At the ML-r2SCAN level, amorphous hafnium aluminum zirconium oxide (Al/(Hf+Al+Zr) = 0.23, Zr/(Hf+Al+Zr) = 0.21) (remark: a learned potential made the glass) shows a static dielectric constant of 18.